These calculated values have been blurred a little, so none is exact.

The table lists the approximate r2SCAN (VASP, on a learned potential's structure, coarse mesh) segregation energy per defect for a (10-14) GB in Ru with C, O and C interstitials at sites 1, 2 and 3 respectively as -0.98 eV.
Within the approximate hybrid DFT (HSE06) approximation, the binding energy (positive if they attract) (between neutral defects) for the In_Zn–Si_Zn complex in ZnO takes the value -1.17 eV.
Note that the approximate DFT (r2SCAN) top of the highest hop in which the guest moves for Al migration by the vacancy mechanism in ZrN (Fm-3m, rock-salt, on Zr's site, paired with a vacancy of Zr) (remark: The lowest form has the vacancy as far from the guest as the definition allows, so they may repel, and be kept together only by the definition) is 1.78 eV.
If approximate hybrid DFT (HSE06) is used for F on O's site next to interstitial H in monoclinic HfO2 (P21/c), the resulting metastable transition level below conduction band (-1/-2) is 0.0 eV.
For the binding energy (positive if they attract) (B_Si(-1) + C_Si(-1) → B_Si–C_Si(-2)) for B on Si's site next to C on Si's site in beta-Si3N4 (P63/m), the approximate PBE0 value is 0.07 eV.
